These calculated values have been blurred a little, so none is exact

1. wurtzite ZnO, Li occupying one Zn site next to a single Ag atom replacing Zn: approximate HSE06 (remark: a level of Li_Zn(0) may be missing; Li_Zn probably holds its hole too weakly here) binding energy (positive if they attract) (between neutral defects) 0.24 eV
2. 4H-silicon carbide (space group P6₃mc), B dopant on a Si site neighboring a vanadium dopant on a Si site: approximate HSE06 pairing energy (energy cost of separating the pair) for (B_Si-vanadium_Si)[−2] formed from B_Si[−1] + vanadium_Si[−1] -0.45 eV
3. wurtzite AlN (space group P63mc), Ge replacing an Al atom next to a vacant N site: approximate HSE06 (remark: Ge_Al–v_N(-4) may not be converged) binding energy for E_F pinned at the conduction band's bottom 3.43 eV
4. HfZrO4 (space group Pc), Mg on Hf's site next to Sc on Hf's site, an ordered alloy: approximate HSE06 (remark: the host may rearrange around Mg_Hf–Sc_Hf(+2); the host may rearrange around Mg_Hf(+1); a lower state of Mg_Hf(+1) may be missing; the host may rearrange around Sc_Hf(+1)) energy lowering upon pairing, Mg_Hf(+1) + Sc_Hf(+1) → Mg_Hf–Sc_Hf(+2) 1.11 eV
5. diamond, Ge-on-C substitution paired with Ge occupying one C site at nearest-neighbour distance: approximate HSE06 equilibrium binding energy at the conduction band's bottom -2.65 eV
6. wurtzite GaN, first-neighbour pair formed by one As atom in place of a host N atom and the As-on-N substitution: approximate HSE06 pair binding energy for a Fermi level at mid-gap -0.06 eV
7. monoclinic ZrO2 (space group P21/c), complex of one Ga atom in place of a host Zr atom and F at a site normally held by O at nearest-neighbour separation: approximate HSE06 (remark: the host may rearrange around F_O–Ga_Zr(+2); the host may rearrange around Ga_Zr(+1)) binding energy (positive if they attract) (F_O(+1) + Ga_Zr(+1) → F_O–Ga_Zr(+2)) 0.05 eV
8. β-Ga2O3, substitutional In on the Ga sublattice beside Ge replacing a Ga atom: approximate HSE06 binding energy for E_F pinned at the conduction band's bottom 0.32 eV
9. diamond cubic Si, S_Si-O_i complex: approximate HSE06 complex binding energy, S_Si(+2) + O_i(0) → S_Si–O_i(+2) 0.96 eV
10. hafnon, HfSiO4, complex of B at a Si site and a Si atom occupying a Hf site: approximate HSE06 stabilization energy of the pair in B_Si(-1) + Si_Hf(0) → B_Si–Si_Hf(-1) 0.77 eV
11. monoclinic HfO2 (space group P21/c), F at an O site paired with an In atom occupying a Hf site: approximate HSE06 binding energy (Fermi level at mid-gap) 0.9 eV
12. SiGe, ordered as zinc blende (the real alloy is random), nearest-neighbour pair of a single H interstitial and the V_Ge defect: approximate HSE06 (remark: v_Ge–H_i(-2) can rearrange into a lower defect; v_Ge(-1) can rearrange into a lower defect) stabilization energy of the pair in v_Ge(-1) + H_i(-1) → v_Ge–H_i(-2) 2.13 eV
13. InGaZnO4 (space group P2/m), N substituting for O and a vacancy on the Ga sublattice on neighbouring sites, an ordered alloy: approximate HSE06 (remark: the host may rearrange around N_O–v_Ga(+2); the host may rearrange around N_O(+2); the host may rearrange around v_Ga(0); v_Ga can rearrange into a lower defect) binding energy of the complex formed via N_O(+2) + v_Ga(0) → N_O–v_Ga(+2) 6.13 eV
14. cubic BAs (space group F-43m), arsenic on the boron site next to the boron vacancy: approximate HSE06 neutral-state association energy 2.93 eV
15. bulk hexagonal BN, vacant N site beside an Al atom occupying a B site: approximate HSE06 binding energy (positive if they attract) (between neutral defects) 3.56 eV
16. α-quartz SiO2, single C atom replacing Si and a single C atom replacing O side by side: approximate HSE06 binding energy (positive if they attract) (C_O(0) + C_Si(0) → C_O–C_Si(0)) 2.63 eV
17. hexagonal La2O3, nearest-neighbour pair of substitutional Hf on the La site and the Hf_La substitutional defect: approximate HSE06 (remark: a level of Hf_La(0) may be missing) E_B (neutral) 1.03 eV
18. 2H-MoS2, Cl atom occupying a S site paired with substitutional Re on the Mo sublattice: approximate HSE06 (remark: the donor level of Re_Mo is probably too deep) charge-neutral pair binding energy 0.62 eV